ML estimates for possibly hypothetical materials (not simulated directly)

We ran ML-HSE06 with spin–orbit coupling on In0.9375Ga0.0625As/In0.4375Ga0.5625As, (001) orientation, at the in-plane lattice constant of InP (remark: this method failed a lab check) and found that its barrier height for holes going from In0.9375Ga0.0625As to In0.4375Ga0.5625As is 0.11 eV.
We ran ML-DFT-HSE06 on the sulfur self-interstitial in trigonal Cd2Ag14S9 (P-3, no. 147) (remark: further charges may be stable) and found that its (0/+) level relative to the valence band maximum is 0.36 eV.
We ran ML-r²SCAN+rVV10 on Pm-3m HfRu(100) on R-3c AlF3(0001) (remark: this method failed a lab check) and found that its work of separation W_sep is 1.53 J m⁻².
We ran ML-DFT-r2SCAN on cubic GaNbMn6 (Pm-3, no. 200) and found that its plasma frequency is 2.27 eV.